Estimated by a model fitted to DFT

Compound, Case, Functional, Result
polar orthorhombic HfO2, Mg_Hf-W_Hf pair, estimated HSE06, defect-pair binding energy for Mg_Hf(-2) + W_Hf(-3) → Mg_Hf–W_Hf(-5) -0.73 eV
monoclinic ZrO2, complex of the K interstitial and one Si atom in place of a host O atom at nearest-neighbour separation, surrogate HSE06, binding energy with pair and constituents neutral 2.44 eV